Machine-learning estimates, not calculations

At the ML-estimated HSE06 level, a hydrogen interstitial beside boron on the hafnium site in monoclinic HfO2 shows a fixed-charge binding energy (q = +1) of 1.03 eV.